# Approximate values from a learned model for real and hypothetical materials (not simulated directly)

- non-crystalline silicon-carbon-nitrogen (43 at.% Si, 15 at.% C and 42 at.% N, density 2.376 g/cm³): ML-r2SCAN+rVV10 (remark: a learned potential made the glass) per-atom formation energy -0.6 eV/atom
- silver gallium telluride in #8, Ga-on-Te antisite defect: ML-r2SCAN with HSE06 band edges (remark: further charges may be stable) ε(-1/0) − E_v 0.3 eV
- amorphous Ti96B4 oxynitride with 50% N: ML-r2SCAN with HSE06's shift (remark: a learned potential made the glass; this method failed a lab check) estimated optical band gap (Tauc) 2.9 eV
- Ca2BN2 in I4/mmm: ML-r2SCAN ω_p 2.1 eV
- YTmIn4O9 in C2/c: ML-r2SCAN+rVV10 shear modulus G 61 GPa
- ordered Ga0.5In0.5P in #115, P-on-Ga antisite defect: ML-DD-RSH-CAM (remark: further charges may be stable) ε(0/+1) − E_v 1.1 eV
- YOF(0001) covered by Ag(001): ML-r2SCAN+rVV10 (remark: this method failed a lab check) interface separation energy 0.4 J m⁻²
- BaVO2(PO4) in #14, (11-2) face: ML-r2SCAN surface energy per unit area 0.6 J m⁻²
- bilayer FeCd2S4: ML-r2SCAN+rVV10 (remark: this method failed a lab check) separation energy per unit area 0.36 J m⁻²
- AgMo on amorphous ZrO2: ML-r2SCAN (remark: a learned potential made the glass; this method failed a lab check) effective metal work function 3.9 eV
- β-Al1.25In0.5Ga0.25O3/β-Ga2O3 heterojunction (substrate: β-Al0.5Ga1.5O3(001)): an ML model of a dielectric-dependent hybrid + spin-orbit coupling (remark: this method failed a lab check) CBM of β-Ga2O3 relative to β-Al1.25In0.5Ga0.25O3 -0.4 eV
- Cs2LiNbSe4 in #70: ML-r2SCAN+rVV10 electron effective mass m* 1.8 mₑ
- amorphous Hf95Ta5 oxynitride with 43% N: ML-r2SCAN+rVV10 (remark: a learned potential made the glass) ρ 10.0 g cm⁻³
- C2H8AgN2O4Re in #2: ML-r2SCAN+rVV10 effective mass of holes 5 mₑ
- PbTiO3/LaScO3 heterojunction (substrate: LSAT(001)): an ML model of a dielectric-dependent hybrid + spin-orbit coupling (remark: this method failed a lab check) CBM of LaScO3 relative to PbTiO3 2.8 eV
- Ca4SnS5 in Cm: ML-r2SCAN clamped-ion dielectric permittivity ε(∞) 6.3